# Values estimated by a neural network (not calculations)

Crystal	Symmetry	System	Functional	Remark	Result
a-YO1.29N0.14/indium arsenide	-	-	ML-r2SCAN with hybrid band edges	a learned potential made the glass; this method failed a lab check	electron barrier 2.8 eV
RbAgSnBi2	I-4m2	(2 1 1) surface	ML-r2SCAN meta-GGA	-	work function 3.7 eV
Mg4Zn3O7	R-3	-	ML-r2SCAN+U	-	shear modulus 100 GPa
β-Al2O3/β-(InxGa1−x)2O3 (x = 0.125) heterojunction, (−201) orientation, at the in-plane lattice constant of β-Al0.75Ga1.25O3	-	-	an ML model of a dielectric-dependent hybrid + spin-orbit coupling	this method failed a lab check	electron barrier from the first layer into the second -1.9 eV
IrSb3	Im-3	hydrogen at an interstitial site	an ML model of the study of a defect (r2SCAN+rVV10, against HSE06's band edges)	further charges may be stable	defect's formation energy in mid-gap, under the growth that favours it 1.4 eV
Cu2Mg3S4	P4_2/nmc	magnesium vacancy	ML-HSE06 hybrid DFT	further charges may be stable	transition level above valence band (0/-1) 0.3 eV
InGaS3	Cmc2_1	magnesium incorporated on the indium sublattice	ML-r2SCAN+rVV10 with HSE06 band edges	further charges may be stable	transition level above valence band (+1/0) 0.4 eV
SmRh6Ge4	P-6m2	-	ML-r2SCAN meta-GGA	4f levels left out	estimated band gap 0.0 eV
WCrSi4	P6422	-	ML-r2SCAN meta-GGA	-	hole mass 0.7 m_e
Rb2HfTe4Mo6Se11	Cm	-	ML-HSE06+D3	-	estimated band gap 1.4 eV
Au(001) on Mo-ended Mo2B(001) (CuAl2 structure)	-	-	ML-r2SCAN+rVV10	this method failed a lab check	work of separation 3.9 J/m²
FeSe2	Pnnm	nitrogen incorporated on the selenium sublattice	ML-r2SCAN with HSE06 band edges	further charges may be stable	transition level above valence band (0/-1) 1.0 eV
YPb3/4H-SiC(0001) metal-semiconductor junction	-	-	ML-r2SCAN with HSE06 band edges	this method failed a lab check	electron barrier 1.4 eV
silver(111) on a dimolybdenum nitride (100) substrate	-	-	ML-r2SCAN+rVV10	this method failed a lab check	work of separation 2.3 J/m²
aragonite-type LaBO3	-	lanthanum vacancy migration, ion charge: 3, path: the easiest	ML-r2SCAN+U on a learned potential's paths	-	migration barrier 3.0 eV
Hg2Cu3O6	P4_22_12	-	ML-r2SCAN meta-GGA	-	shear modulus 24 GPa